Task: estimate the ML-r2SCAN+rVV10 result for ZnGa2O4(001) covered by Y(0001) (remark: this method failed a lab check).
Answer: work of separation 3.13 J/m²

Task: estimate the ML-r2SCAN+rVV10 with HSE06 band edges result for monolayer WSi2N4 on TiSe2 (remark: this method failed a lab check).
Answer: electron barrier 2.32 eV